{"compound": "Si₀.₆₈₇₅Ge₀.₁₈₇₅Sn₀.₁₂₅/Si heterojunction, strained to Si₀.₂₅Ge₀.₇₅ (001)", "method": "ML-HSE06+SOC", "remark": "this method failed a lab check", "hole barrier from the first layer into the second [eV]": 0.26}
{"compound": "InGaAs (12.5% In)/InAlP (25% In) heterojunction, strained to AlAs (001)", "method": "ML-HSE06+SOC", "remark": "this method failed a lab check", "hole barrier from the first layer into the second [eV]": 0.85}
{"compound": "InP/InPSb (25% Sb) heterojunction, strained to GaSb (110)", "method": "ML-HSE06+SOC", "remark": "this method failed a lab check", "hole barrier from the first layer into the second [eV]": -0.32}
{"compound": "In₀.₁₈₇₅Al₀.₀₆₂₅Ga₀.₇₅Sb/In₀.₁₈₇₅Al₀.₈₁₂₅As₀.₁₂₅Sb₀.₈₇₅ heterojunction, strained to InP (001)", "method": "ML-HSE06+SOC", "remark": "this method failed a lab check", "hole barrier from the first layer into the second [eV]": 0.45}
{"compound": "SiSn (9.375% Sn)/In₀.₁₂₅Al₀.₇₅Ga₀.₁₂₅As₀.₅Sb₀.₅ heterojunction, strained to GaAs (001)", "method": "ML-HSE06+SOC", "remark": "this method failed a lab check", "hole barrier from the first layer into the second [eV]": -0.29}
{"compound": "Al₀.₆₈₇₅Ga₀.₃₁₂₅As₀.₃₁₂₅Sb₀.₆₈₇₅/AlAsSb (68.75% Sb) heterojunction, strained to GaSb (001)", "method": "ML-HSE06+SOC", "remark": "this method failed a lab check", "hole barrier from the first layer into the second [eV]": 0.16}
{"compound": "AlGaN (25% Al)/In₀.₁₂₅Al₀.₈₁₂₅Ga₀.₀₆₂₅N heterojunction, strained to AlN (0001)", "method": "ML-HSE06+SOC", "remark": "this method failed a lab check", "hole barrier from the first layer into the second [eV]": 0.24}
{"compound": "GaSb/AlGaSb (62.5% Al) heterojunction, strained to InP (110)", "method": "ML-HSE06+SOC", "remark": "this method failed a lab check", "hole barrier from the first layer into the second [eV]": 0.27}
{"compound": "Si/Si0.875Ge0.125 on In0.3125Ga0.6875P(001)", "method": "ML-HSE06+SOC", "remark": "this method failed a lab check", "hole barrier from the first layer into the second [eV]": -0.07}
{"compound": "GaAsSb (50% Sb)/InGaP (93.75% In) heterojunction, strained to AlAs₀.₂₅Sb₀.₇₅ (001)", "method": "ML-HSE06+SOC", "remark": "this method failed a lab check", "hole barrier from the first layer into the second [eV]": 0.69}
{"compound": "Hg₀.₅Zn₀.₅S₀.₄₃₇₅Te₀.₅₆₂₅/CdS₀.₂₅Se₀.₆₈₇₅Te₀.₀₆₂₅ heterojunction, strained to ZnTe (001)", "method": "ML-HSE06+SOC", "remark": "this method failed a lab check", "hole barrier from the first layer into the second [eV]": 0.58}
{"compound": "ZnCdTe (6.25% Zn)/MgTe heterojunction, strained to CdS₀.₀₆₂₅Te₀.₉₃₇₅ (001)", "method": "ML-HSE06+SOC", "remark": "this method failed a lab check", "hole barrier from the first layer into the second [eV]": 0.70}
{"compound": "HgMgSe (25% Hg)/ZnSTe (75% Te) heterojunction, strained to GaSb (001)", "method": "ML-HSE06+SOC", "remark": "this method failed a lab check", "hole barrier from the first layer into the second [eV]": -1.03}
{"compound": "CdMgTe (75% Cd)/CdTe heterojunction, strained to CdTe (110)", "method": "ML-HSE06+SOC", "remark": "this method failed a lab check", "hole barrier from the first layer into the second [eV]": -0.16}
{"compound": "ZnCdSe (18.75% Zn)/Zn₀.₃₇₅Cd₀.₁₂₅Mg₀.₅Se heterojunction, strained to InP (001)", "method": "ML-HSE06+SOC", "remark": "this method failed a lab check", "hole barrier from the first layer into the second [eV]": 0.43}
{"compound": "Al0.0625Ga0.9375As/Al0.5625Ga0.4375N on ZnO(0001)", "method": "ML-HSE06+SOC", "remark": "this method failed a lab check", "hole barrier from the first layer into the second [eV]": 1.26}
{"compound": "Ge/AlAs0.375P0.625 on Si0.5Ge0.5(001)", "method": "ML-HSE06+SOC", "remark": "this method failed a lab check", "hole barrier from the first layer into the second [eV]": 1.54}
{"compound": "In0.25Ga0.75As0.375P0.625/AlAs0.5625P0.4375 on GaAs(001)", "method": "ML-HSE06+SOC", "remark": "this method failed a lab check", "hole barrier from the first layer into the second [eV]": 0.47}
{"compound": "Ge/In0.1875Al0.8125As0.25P0.75 on Si(001)", "method": "ML-HSE06+SOC", "remark": "this method failed a lab check", "hole barrier from the first layer into the second [eV]": 1.45}
{"compound": "GaAs/Al₀.₅₆₂₅Ga₀.₄₃₇₅As₀.₈₁₂₅Sb₀.₁₈₇₅ heterojunction, strained to InP (001)", "method": "ML-HSE06+SOC", "remark": "this method failed a lab check", "hole barrier from the first layer into the second [eV]": 0.19}
{"compound": "In0.125Ga0.875As0.5P0.5/Si0.65625Ge0.34375 on GaAs(001)", "method": "ML-HSE06+SOC", "remark": "this method failed a lab check", "hole barrier from the first layer into the second [eV]": -0.26}
{"compound": "GaAs0.375P0.625/GaAs0.625P0.375 on GaAs0.5625P0.4375(001)", "method": "ML-HSE06+SOC", "remark": "this method failed a lab check", "hole barrier from the first layer into the second [eV]": -0.12}
{"compound": "AlP0.8125Sb0.1875/GaP on In0.1875Al0.8125P(001)", "method": "ML-HSE06+SOC", "remark": "this method failed a lab check", "hole barrier from the first layer into the second [eV]": 0.01}
{"compound": "ZnO/Mg0.1875Cd0.25Zn0.5625O on Cd0.0625Zn0.9375O(0001)", "method": "ML-HSE06+SOC", "remark": "this method failed a lab check", "hole barrier from the first layer into the second [eV]": 0.10}
{"compound": "In₀.₁₂₅Ga₀.₈₇₅As₀.₁₈₇₅Sb₀.₈₁₂₅/InGaAs (75% In) heterojunction, strained to InAs (001)", "method": "ML-HSE06+SOC", "remark": "this method failed a lab check", "hole barrier from the first layer into the second [eV]": 0.45}
{"compound": "ZnSe/GaPSb (6.25% Sb) heterojunction, strained to Hg₀.₁₂₅Zn₀.₈₇₅S (001)", "method": "ML-HSE06+SOC", "remark": "this method failed a lab check", "hole barrier from the first layer into the second [eV]": -0.52}
{"compound": "InGaP (50% In)/InAlAs (12.5% In) heterojunction, strained to GaAs (001)", "method": "ML-HSE06+SOC", "remark": "this method failed a lab check", "hole barrier from the first layer into the second [eV]": -0.06}
{"compound": "SiGe (78.125% Ge)/SiGe (65.625% Ge) heterojunction, strained to Si₀.₄₃₇₅Ge₀.₅₆₂₅ (001)", "method": "ML-HSE06+SOC", "remark": "this method failed a lab check", "hole barrier from the first layer into the second [eV]": 0.13}
{"compound": "ZnCdS (43.75% Zn)/AlAsP (68.75% P) heterojunction, strained to In₀.₂₅Ga₀.₇₅As (001)", "method": "ML-HSE06+SOC", "remark": "this method failed a lab check", "hole barrier from the first layer into the second [eV]": -0.85}
{"compound": "In₀.₈₇₅Ga₀.₁₂₅As₀.₈₇₅P₀.₁₂₅/Al₀.₈₁₂₅Ga₀.₁₈₇₅As₀.₈₁₂₅Sb₀.₁₈₇₅ heterojunction, strained to GaAs (001)", "method": "ML-HSE06+SOC", "remark": "this method failed a lab check", "hole barrier from the first layer into the second [eV]": 0.32}
{"compound": "HgZnSe (50% Hg)/Al₀.₇₅Ga₀.₂₅As₀.₆₂₅P₀.₃₇₅ heterojunction, strained to Si (001)", "method": "ML-HSE06+SOC", "remark": "this method failed a lab check", "hole barrier from the first layer into the second [eV]": 0.19}
{"compound": "GaAsSb (37.5% Sb)/InGaP (93.75% In) heterojunction, strained to InP (001)", "method": "ML-HSE06+SOC", "remark": "this method failed a lab check", "hole barrier from the first layer into the second [eV]": 0.77}